# A fitted model's guesses for possibly hypothetical materials

| Compound | Symmetry | Case | Method | Remark | (0/-1) thermodynamic transition level above the valence band edge [eV] |
|---|---|---|---|---|---|
| PbMo3S8 | P-6m2 | missing S atom (VS) | ML-DD-RSH-CAM | further charges may be stable | 0.6 |
| InAl2Sb3 | Cc | Sn on In's site | ML-hybrid DFT (HSE06) | further charges may be stable | 1.4 |
| ThVN3 | C2/c | N interstitial (N(i)) | ML-r2SCAN with HSE06 band edges | further charges may be stable | 1.7 |
| Rb2P3 | Fmmm | Rb-on-P antisite (RbP) | ML-DD-RSH-CAM | further charges may be stable | 1.4 |
| ordered K0.75Li0.25Ge | Pnma | substitutional Al impurity at the Ge site (AlGe) | ML-hybrid DFT (HSE06) | further charges may be stable | 0.7 |
| Zn4BeS5 | I-4m2 | substitutional Li impurity at the Be site (LiBe) | ML-hybrid DFT (HSE06) | further charges may be stable | 0.2 |
| YAlTe3 | Pnma | Al on Y's site | ML-r2SCAN with HSE06 band edges | further charges may be stable | 1.5 |
| KAsF6 | R-3m | substitutional C impurity at the As site (CAs) | ML-r2SCAN with HSE06 band edges | further charges may be stable | 4.1 |
| Li3P7 | P2_12_12_1 | substitutional Si impurity at the P site (SiP) | ML-r2SCAN with HSE06 band edges | further charges may be stable | 0.5 |
| SrSnO3 | I4/mcm | substitutional Na impurity at the Sr site (NaSr) | ML-DD-RSH-CAM | further charges may be stable | 1.8 |
| Ba3Y2O6 | I4/mmm | N on O's site | ML-r2SCAN with HSE06 band edges | further charges may be stable | 1.8 |
| Ag2CdSiTeSe3 | Cm | substitutional La impurity at the Cd site (LaCd) | ML-r2SCAN+rVV10 with HSE06 band edges | further charges may be stable | 1.3 |
| AgMgGaSe3 | Cm | missing Ag atom (VAg) | ML-hybrid DFT (HSE06) | further charges may be stable | 0.1 |
| ordered Mg0.25Cd0.75Te | I-42m | substitutional Co impurity at the Mg site (CoMg) | ML-r2SCAN+rVV10 with HSE06 band edges | further charges may be stable | 1.7 |
| ordered CdSn0.5Si0.5P2 | I-4 | substitutional Sb impurity at the Sn site (SbSn) | ML-r2SCAN with HSE06 band edges | further charges may be stable | 1.8 |
| Ca2Ge3O8 | C2/m | substitutional Al impurity at the Ge site (AlGe) | ML-hybrid DFT (HSE06) | further charges may be stable | 1.0 |
| MgCN2 | P6_3/mmc | missing N atom (VN) | ML-r2SCAN with HSE06 band edges | further charges may be stable | 4.4 |
| In6CrO12 | R-3 | In-on-Cr antisite (InCr) | ML-hybrid DFT (HSE06) | further charges may be stable | 0.7 |
| ordered Al0.5Ga0.5Te0.5Se0.25S0.25 | P2_1/c | missing S atom (VS) | ML-DD-RSH-CAM | further charges may be stable | 1.6 |
| Ge2ON2 | Cmc2_1 | Ge-on-N antisite (GeN) | ML-r2SCAN with HSE06 band edges | further charges may be stable | 2.7 |
| Gd2Zn35S28O10 | I-4m2 | substitutional Li impurity at the Zn site (LiZn) | ML-r2SCAN with HSE06 band edges | further charges may be stable | 0.4 |
| Ca5U6AgTe3O21 | P-1 | Sc on Ca's site | ML-hybrid DFT (HSE06) | further charges may be stable | 1.9 |
| LaMnBiRhO6 | C2/m | Rh on La's site | ML-r2SCAN with HSE06 band edges | further charges may be stable | 1.1 |
| SbPS4 | P-1 | substitutional Te impurity at the Sb site (TeSb) | ML-r2SCAN+rVV10 with HSE06 band edges | further charges may be stable | 1.3 |